crystal, space group, theory, result
MgInCrS4, I-4, ML-r2SCAN meta-GGA, electron effective mass mn* (density of states) 3.1 mₑ
In2BiIrO7, Pmm2, ML-r2SCAN meta-GGA, DOS(EF) 0.160 per eV per atom